# Neural-network predictions for known or invented materials (not first-principles results)

TaYLaLiO6 in Pc, No. 7
functional: ML-r²SCAN
static dielectric constant κ: 27.5

ZnCd2Te2Se in P3m1, No. 156
functional: ML-r²SCAN and r²SCAN+rVV10
static dielectric constant κ: 10.3

Ca2MgP2 in Cmc21
functional: ML-HSEsol
static dielectric constant κ: 14.1

MgSiAs2 in I-42d
functional: ML-r²SCANh
static dielectric constant κ: 10.4

AlGaRe2Si2 in P4mm, No. 99
functional: ML-HSEsol
static dielectric constant κ: 35.7

Tl2Se2S in C2/m, No. 12
functional: ML-r²SCAN and r²SCAN+rVV10
static dielectric constant κ: 29.1

SnNa8O6 in R-3, No. 148
functional: ML-r²SCAN
static dielectric constant κ: 7.9

Y2CoHfO6 in P21/c
functional: ML-r²SCAN+U, with HSE06's ε∞
static dielectric constant κ: 20.5

KAcSnF8 in R3m
functional: ML-r²SCAN
static dielectric constant κ: 7.0

Al2Ti2SbPO12 in Pmma, No. 51
functional: ML-r²SCAN+U, with HSE06's ε∞
static dielectric constant κ: 17.5

Na2Fe5Cu9Rh12O31 in C2/m
functional: ML-r²SCAN and HSE06
static dielectric constant κ: 12.0

Ge2S3 in C2/m, No. 12
functional: ML-r²SCAN+rVV10
static dielectric constant κ: 7.7